These calculated values have been blurred a little, so none is exact.

The approximate DFT (r2SCAN) value of the ideal work of separation with unrelaxed surfaces for Cd3Ni on amorphous Al2O3 (remark: a learned potential made the glass) is about 0.7 J/m^2.
For crystalline MoVN2 on top of a-HfSiO4 (remark: a learned potential made the glass), we find the approximate DFT (r2SCAN) ideal work of separation with unrelaxed surfaces to be 0.83 J/m^2.
What does approximate r2SCAN+rVV10 give for the work of separation without relaxation of monolayer MoSe2 on Sb(01-12)? 0.39 J/m^2.
For monolayer α-In2Se3 (tetrahedral In down) on VS2, we find the approximate r2SCAN+rVV10 work of separation without relaxation to be about 0.16 J/m^2.
Entry for single-layer h-BN/Ca2N: approximate r2SCAN+rVV10 work of separation without relaxation = about 0.29 J/m^2.
According to approximate DFT (r2SCAN), the ideal work of separation with unrelaxed surfaces for RhRu on top of a-SiO2 (remark: a learned potential made the glass) equals about 0.66 J/m^2.
With approximate DFT (r2SCAN), the ideal work of separation with unrelaxed surfaces for CoZr on top of a-SiO2 (remark: a learned potential made the glass) is 2.17 J/m^2.
We consider single-layer MoSi2N4/Bi(01-12), for which the approximate r2SCAN+rVV10 work of separation without relaxation is 0.11 J/m^2.
For single-layer PbI2/VN(100), the work of separation without relaxation expected from approximate r2SCAN+rVV10 is 0.36 J/m^2.
